Properties predicted by machine learning for real and hypothetical materials (not simulated directly):

## Mg2Cu/c-BN (001) Schottky contact
ML-DFT-r2SCAN results
interfacial energy σ: 3.64 J m⁻²

## amorphous Ga59S41
an ML model of a learned potential results
mass density ρ_m: 3.92 g/cm3

## InGeSe in R-3m, No. 166, substitutional C impurity at the Se site
ML-DFT-HSE06 results
remark: further charges may be stable
trap level E_t − E_v (+/0): 0.01 eV

## interface between Cr (110) and CuAl2-type W2B (101)
ML-r²SCAN+rVV10 results
remark: this method failed a lab check
work of separation: 4.82 J m⁻²

## potassium hexafluoropalladate(IV) in P-3m1, No. 164
ML-DFT-r2SCAN results
high-frequency dielectric constant: 2.50

## a-ZrTiON (18.7 at.% Zr, 15.9 at.% Ti, 57.5 at.% O and 7.8 at.% N)
ML-r²SCAN with HSE06's shift results
remark: a learned potential made the glass; this method failed a lab check
predicted optical gap E_opt from Tauc extrapolation: 3.63 eV

## Hf2ON2 in P1, No. 1, Ag interstitial defect
an ML model of the study of a defect (r²SCAN, against HSE06's band edges) results
remark: further charges may be stable
defect formation enthalpy at mid-gap E_F under the growth conditions most favourable to the defect: 4.22 eV

## Pa2Tl3C14Cl5 in P-3, No. 147
ML-r²SCAN+rVV10 results
enthalpy of formation: -0.65 eV atom⁻¹

## Rb2PoSe4 in I-4m2, No. 119, (101) facet
ML-r²SCAN+rVV10 results
valence band maximum below the vacuum level: 4.53 eV

## Zr–C metallic glass (67 at.% Zr and 33 at.% C, ρ = 2.321 g/cm³)
ML-r²SCAN+rVV10 results
remark: a learned potential made the glass
formation energy per atom: -0.29 eV atom⁻¹

## Cs3Cr2Br9 in P63/mmc, at 300 K
ML-r²SCAN+U+rVV10 results
isotopically pure lattice thermal conductivity: 0.49 W/m·K

## CaInF5 in P21/c, (10-1) surface
ML-DFT-r2SCAN results
valence band maximum below the vacuum level: 8.82 eV